# Learned estimates of DFT results

Calculations on Sr4BeSi3B2Se14 (No. 8) with ML-r²SCAN (remark: without LO-TO splitting) yield a top zone-centre optical mode of 673 1/cm.

With ML-r²SCAN+rVV10, we obtain for AgAl5Te8 (No. 5) an effective mass of electrons of 0.4 mₑ.

Calculations on GeAs2Se4 (No. 166) with ML-HSE06+D3 yield a predicted E_gap of 0.7 eV.

Calculations on the β-Ga2O3(-201)–ZrIr3 interface with ML-r²SCAN yield an areal energy density of the interface of 0.7 J m-2.

With ML-r²SCAN, we obtain for crystalline Mo3NbC4 deposited on a-HfO2, with 4.5 interfacial O atoms per nm² (remark: a learned potential made the glass) an unrelaxed Wad of 2.9 J m-2.

With ML-r²SCAN+rVV10, we obtain for Fd-3m C(111) on R-3m Sr2NI(10-14) (remark: this method failed a lab check) a separation work of 1.7 J m-2.

With ML-r²SCAN, we obtain for the (1 0 1) surface of CaBe2As2 (No. 62) a ΔE_ads(N2) at the r²SCAN level of 0.1 eV.

Calculations on the interface between TiN(001) and B-terminated Ta2B(001) with ML-r²SCAN+rVV10 (remark: this method failed a lab check) yield an ideal work of separation (W_sep) of 2.7 J m-2.